Estimated by a model fitted to DFT

Q: What does surrogate r2SCAN+rVV10 give for Pt(111) in contact with calcium hexaboride-type YB<sub>6</sub>(111) (remark: this method has passed no lab check, and failed one on pairs that react)?
A: The ideal work of separation (W<sub>sep</sub>) is 3.6 J m-2.